Rough figures, taken from calculations and perturbed at random.

Turning to a N_{O}-S_{O} pair in monoclinic HfO2 (remark: the host may rearrange around N_O–S_O(+3); a level of N_O–S_O may be missing), the approximate PBE0 transition level above valence band (+3/+1) amounts to about 1.98 eV.
If you need the transition level above valence band (0/-1) for Mg on C's site next to O on C's site in C (Fd-3m), approximate HSE06 hybrid DFT gives 1.83 eV.
Modelling the ZnSe/ZnS0.125Se0.8125Te0.0625 interface (substrate: ZnSe(001)) with approximate HSE06+SOC, one finds that the electron barrier from the first layer into the second is about -0.3 eV.
The approximate r2SCAN meta-GGA result for the free energy of segregation to grain boundaries of germanium in hexagonal close-packed cobalt at 550 K is about -0.3 eV.
Our approximate HSE06 hybrid DFT estimate of the binding energy (positive if they attract) (between neutral defects) for a Cu_{Zn}-Li_{Zn} pair in wurtzite ZnO (remark: a level of Li_Zn(0) may be missing; Li_Zn probably holds its hole too weakly here) is 0.82 eV.
The lowest energy found relative to the nearest pair (charge -3, 4.49 Å apart) obtained with approximate r2SCAN meta-GGA for a C_{O}-Lu_{Hf} pair in monoclinic HfO2 (P2_1/c) is about -0.21 eV.
Approximate r²SCAN+rVV10 with HSE06 band edges puts the hole barrier from the lower sheet into the upper for SnS2/GaS bilayer (remark: this method failed a lab check: barrier for holes) at about 0.9 eV.
The approximate r2SCAN meta-GGA prediction for the transition level above valence band (+2/+1) of a Mg_{Hf}-Sc_{Hf} pair in monoclinic HfZrO4 (Pc, atomically ordered alloy) (remark: the host may rearrange around Mg_Hf–Sc_Hf(+2); the host may rearrange around Mg_Hf–Sc_Hf(+1)) is -0.51 eV.
Based on approximate r2SCAN meta-GGA, the unrelaxed work of separation for a Mn3Ta electrode on Al2O3 (remark: a learned potential made the glass) is estimated at 2.6 J/m².
Q: What is the approximate r2SCAN meta-GGA lowest energy found relative to the nearest pair (charge +1, 3.74 Å apart) for an As_{N}-C_{Ga} pair in wurtzite GaN (P6_3mc) (remark: As_N–C_Ga(+1) can rearrange into a lower defect; As_N–C_Ga can rearrange into a lower defect)? A: 1.7 eV.
The approximate HSE06 hybrid DFT data give the metastable transition level above valence band (+3/+2) for P on Si's site next to a vacancy of O in ZrSiO4 (I41/amd) as about 3.27 eV.
The table lists the approximate r2SCAN meta-GGA segregation energy per defect for a (10-13) grain boundary in Ru with O in hole 1 and O in hole 3 as about -1.9 eV.
Approximate HSE06 hybrid DFT binding energy (positive if they attract) (between neutral defects) for an In_{Zn}-V_{Zn} pair in zinc-blende ZnSe: about 2.46 eV.
Applied to a Hf_{Al}-Zn_{Al} pair in sapphire (Al2O3), approximate HSE06 hybrid DFT gives the binding energy (positive if they attract) (Hf_Al(0) + Zn_Al(-1) → Hf_Al–Zn_Al(-1)) as about -0.12 eV.
Note that the approximate r²SCAN+rVV10 with HSE06 band edges hole barrier for R-3m Bi(0001) on P4/nmm Bi2OS2(001) (remark: this method failed a lab check: a barrier's change between two metals on one substrate) is about 1.36 eV.
If you need the hole barrier for the Er3Si5/Si(111) interface, with segregated Ca (remark: this method failed its lab check; 4f levels left out), approximate r²SCAN with HSE06 band edges gives about 0.5 eV.
